Surrogate-model predictions

Crystal; Functional; Interface separation energy [J/m2]
HfRu(110) [Pm-3m]/InTe(111) [Fm-3m] junction; ML-r2SCAN+rVV10; 2
MgAu(110) [Pm-3m]/Fe2B(101) [I4/mcm] junction; ML-r2SCAN+rVV10; 2.4